orthorhombic Ca-Pt-Rh compound CaPtRh (Pnma) by ML-r2SCAN -> stiffness matrix element C66 55.6 GPa
tetragonal Ca-Ni-Ag compound CaNi2Ag2 (P4/nmm) by ML-r2SCAN -> stiffness matrix element C66 32.7 GPa
Cu2VO3(AsO4) (Cm) by ML-r2SCAN -> stiffness matrix element C66 24.0 GPa
tetragonal Zr-Pd-Zn-Ga compound ZrPd4Zn2Ga (P4/mmm) by ML-r2SCAN -> stiffness matrix element C66 9.1 GPa
RuIrZr (Cmcm) by ML-r2SCAN -> stiffness matrix element C66 107.1 GPa
monoclinic Sc3Rh7As4 (scandium rhodium arsenide) (P21/c) by ML-r2SCAN -> stiffness matrix element C66 73.4 GPa
triclinic Ag3In2GaTe6 (silver indium gallium telluride) (P-1) by ML-r2SCAN -> stiffness matrix element C66 17.1 GPa
Ba5Nd3F19 (P42/mmc) by ML-r2SCAN -> stiffness matrix element C66 31.3 GPa
tetragonal Ca-Ir-Zn-Ga compound CaIr2ZnGa (I-4m2) by ML-r2SCAN -> stiffness matrix element C66 41.6 GPa
tetragonal Sr-Zr-Ta-Ir compound SrZrTaIr2 (I-4m2) by ML-r2SCAN -> stiffness matrix element C66 67.0 GPa
tetragonal YCo9Ge2 (yttrium cobalt germanide) (I41/amd) by ML-r2SCAN -> stiffness matrix element C66 61.6 GPa
orthorhombic Ca2Fe4AsP3 (Amm2) by ML-r2SCAN -> stiffness matrix element C66 63.2 GPa
tetragonal Ca-Zr-Ti-Al compound CaZrTiAl2 (I-4m2) by ML-r2SCAN -> stiffness matrix element C66 65.7 GPa
tetragonal Sr-Sc-Mg-Ru compound SrScMgRu (P4mm) by ML-r2SCAN -> stiffness matrix element C66 30.8 GPa
orthorhombic HfSnS4 (hafnium tin sulfide) (Cmc21) by ML-r²SCAN+rVV10 -> stiffness matrix element C66 24.3 GPa
monoclinic La4Al4PoC2S18 (Cc) by ML-r2SCAN -> stiffness matrix element C66 18.1 GPa